Surrogate-model predictions

monoclinic ZrO2 in P21/c, nearest-neighbor pair of Re on the Zr site and Ca replacing a Zr atom by ML-predicted HSE06 (remark: shallow levels aren't counted) → transition level above valence band (0/-1) 3.21 eV
β-Ga2O3, Te_O-Li_i complex by ML-estimated HSE06 (remark: shallow levels aren't counted) → +3/+1 charge-state transition energy above the VBM 1.33 eV
hexagonal GaN, Co_i defect adjacent to H at an interstitial site by ML-predicted HSE06 (remark: shallow levels aren't counted) → ε(+3/+2) − E_V 0.64 eV
2H-AlN, Sr_Al-W_Al complex by ML-estimated HSE06 (remark: shallow levels aren't counted) → +1/0 level, VBM-referenced 2.99 eV